Estimated by a model fitted to DFT

With ML-r2SCAN+rVV10, we obtain for the tetragonal Sn (100)/orthorhombic Zr₃AlN (021) interface a W_sep of 2.62 J/m2. With ML-r2SCAN+rVV10, we obtain for P63/mmc Nb2AlC(10-10) on Pnnm Pd2B(010) a W_sep of 3.21 J/m2. With ML-r2SCAN+rVV10, we obtain for I4/mcm Ta2B(001) on Im-3m Fe(110) a W_sep of 5.2 J/m2. With ML-r2SCAN+rVV10, we obtain for P-3m1 BaMg2As2(0001) on F-43m BeS(111)B a W_sep of 0.87 J/m2.